Learned estimates of DFT results for known or invented materials (not simulated directly):

[ML-r²SCAN + SOC] NaMo6Cl13 (P-1): conduction-band spin splitting = 0 meV
[ML-r²SCAN + SOC] B6H4Cl3N (P2_1): conduction-band spin splitting = 0 meV
[ML-r²SCAN + SOC] RbAcF4 (P4/mmm): conduction-band spin splitting = 0 meV
[ML-r²SCAN + SOC] NaMgLuF6 (P42nm): conduction-band spin splitting = 0 meV
[ML-r²SCAN + SOC] K6Tl3Pb10Cl31 (P-62c): conduction-band spin splitting = 1 meV
[ML-r²SCAN + SOC] C9H10BrIO (P-1): conduction-band spin splitting = 0 meV
[ML-r²SCAN + SOC] SrCaZnP2 (Cmc2_1): conduction-band spin splitting = 0 meV
[ML-r²SCAN + SOC] V2WO8 (Cmcm): conduction-band spin splitting = 0 meV
[ML-r²SCAN + SOC] Bi3TiNbO9 (bismuth titanate niobate) (P2_1): conduction-band spin splitting = 79 meV
[ML-r²SCAN + SOC] Y2AgAuO6 (R3): conduction-band spin splitting = 15 meV
[ML-r²SCAN + SOC] YAlTeSe (P3m1): conduction-band spin splitting = 0 meV
[ML-r²SCAN + SOC] AcOAt (P4/nmm): conduction-band spin splitting = 0 meV
[ML-r²SCAN + SOC] Li2Zn3O4 (I-43m): conduction-band spin splitting = 0 meV
[ML-r²SCAN + SOC] Sb2OSe2 (P-1): conduction-band spin splitting = 0 meV
[ML-r²SCAN + SOC] Dy2Ge3O9 (P-1): conduction-band spin splitting = 0 meV
[ML-r²SCAN + SOC] SrScBO4 (P2_1/m): conduction-band spin splitting = 0 meV
[ML-r²SCAN + SOC] Hg4SiO4 (Pmmn): conduction-band spin splitting = 0 meV
[ML-r²SCAN + SOC] C9H12P4O3 (P-1): conduction-band spin splitting = 0 meV
[ML-r²SCAN + SOC] C11H12O5Ga2 (P1): conduction-band spin splitting = 0 meV
[ML-r²SCAN + SOC] Mg20Ti3Si2O30 (P42/ncm): conduction-band spin splitting = 0 meV
[ML-r²SCAN + SOC] RbLiAl4H2Se6S2 (I4/m): conduction-band spin splitting = 0 meV
[ML-r²SCAN + SOC] C6H5Cl3Te (P-1): conduction-band spin splitting = 0 meV
[ML-r²SCAN + SOC] Gd2Si2O7 (gadolinium disilicate) (Fd-3m): conduction-band spin splitting = 0 meV
[ML-r²SCAN + SOC] AgGaSe4 (C2/c): conduction-band spin splitting = 0 meV